| compound | space group | functional | result |
|---|---|---|---|
| LiCrW3Se6Cl4 | Pnma | ML-r²SCAN+rVV10 | elastic shear modulus 21.8 GPa |
| Fe2MnB2O8 | Pnma | ML-r²SCAN+U | bulk modulus B0 181 GPa |